Approximate values from a learned model for materials that may not exist (not simulated directly)

We ran ML-r²SCAN+U on WGaBa2O6 (No. 12) and found that its effective mass (holes) is 7.1 m0.

When GaCdSbS (No. 160) is calculated with ML-r²SCAN+rVV10, the effective mass (holes) is 0.299 m0.

When V2Ni9Ge (P4/mmm) is calculated with ML-r2SCAN, the room-temperature resistivity is 47 uOhm cm.

When a (10-10)-oriented CuAgTb2 surface (No. 187) is calculated with ML-r²SCAN+rVV10, the surface energy per unit area is 1.26 J/m².

We ran ML-r²SCAN+rVV10 with HSE06 band edges on TbHg(110)/Sr2Ta2O7(010) (remark: this method failed a lab check; 4f levels left out) and found that its Schottky barrier to the conduction band is -0.09 eV.

We ran ML-r2SCAN on GaZnAu6Ba2 (No. 166) and found that its Drude plasma energy ħΩ_p is 3.97 eV.

When Ga2MgGeN4 (No. 148) is calculated with ML-r2SCAN, the r2SCAN electronic dielectric constant is 4.97.

When monolayer MoSSe (S side down) on Td-WTe2 is calculated with ML-r²SCAN+rVV10 with HSE06 band edges (remark: this method failed a lab check), the Schottky barrier to the conduction band is 0.33 eV.

We ran ML-r²SCAN+rVV10 with HSE06 band edges on HoTl(110)/AlGa3N4(010) [wurtzite (11-20)] (remark: this method failed a lab check; 4f levels left out) and found that its Schottky barrier to the conduction band is 1.39 eV.

We ran ML-r2SCAN on a RhPb2 contact to diamond(100) and found that its interfacial energy γ is 4.51 J/m².

We ran ML-r2SCAN on a v_Ta^× center in Ir6Ta5Mg (No. 71) (tantalum-rich environment) and found that its defect formation energy is 2.17 eV.

When Sr2PdO3(101) deposited on Bi2O2Se(101) is calculated with ML-r²SCAN+rVV10 (remark: this method failed a lab check), the separation work is 1.09 J/m².

When a (11-20)-oriented Mg2BC surface (No. 160) is calculated with ML-r2SCAN, the E_vac − EF is 3.38 eV.

We ran ML-r2SCAN on NiSi on N-terminated diamond(111) and found that its interfacial energy γ is 4.95 J/m².

We ran ML-r2SCAN on GaRbO2 (No. 166) and found that its effective mass (holes) is 2.24 m0.

We ran ML-r2SCAN on Hf20.9Sc9.5Al7.6O51.5N10.6 glass (remark: a learned potential made the glass) and found that its zero-frequency dielectric constant is 19.1.